Calculated results with some random noise added

Within approximate DFT (r2SCAN), Cr interstitial migration in zinc blende BN (q=0) (remark: At the highest saddle the closed shell isn't the lowest electronic state) is found to have a 3D migration barrier of 4.76 eV.
Within approximate DFT (r2SCAN), Cl interstitial migration in corundum Al₂O₃ (q=+1) is found to have a 3D migration barrier of 1.86 eV.
Pt migration by the interstitial mechanism in TiO2 [I41/amd] (anatase, charge +2) was studied in approximate hybrid DFT (HSE06), where its 3D migration barrier equals 1.79 eV.
Within approximate DFT (r2SCAN), S interstitial migration in zircon-type HfSiO₄ (q=-2) (remark: In r2SCAN a form with the displaced host atom further from the guest, or the host further rearranged, lies up to 0.7 eV below the lowest compact form) is found to have a ΔEm ([0 0 1] direction) of 0.61 eV.
Within approximate hybrid DFT (HSE06), Ti migration by the interstitial mechanism in Si2N2O [Cmc21] (orthorhombic, charge +2, unpaired electrons: 2) is found to have a ΔEm ([0 0 1] direction) of 0.92 eV.